Learned estimates of DFT results for possibly hypothetical materials.

Cu2Al2SeS3 (C2, no. 5), O_i defect by an ML model of the study of a defect (r2SCAN, against HSE06's band edges) (remark: further charges may be stable) -> defect's formation energy in mid-gap, under the growth that favours it 2.4 eV
Ca2As2O5 (Pnma), interstitial O, in the growth that favours it most by ML-r2SCAN with HSE06 band edges (remark: further charges may be stable) -> formation energy with Fermi level in mid gap 1.2 eV